interface of In0.3125Ga0.6875As0.125Sb0.875 with AlGaSb (Al content 37.5%) on a (110) Zn0.6875Cd0.3125Se substrate by ML-HSE06 + SOC (remark: this method failed a lab check) → valence band offset (In0.3125Ga0.6875As0.125Sb0.875 relative to Al0.375Ga0.625Sb) 0.19 eV
interface of InGaAs (In content 37.5%) with InAsP (P content 50%) on a (001) InAs0.3125P0.6875 substrate by ML-HSE06 + SOC (remark: this method failed a lab check) → valence band offset (In0.375Ga0.625As relative to InAs0.5P0.5) 0.27 eV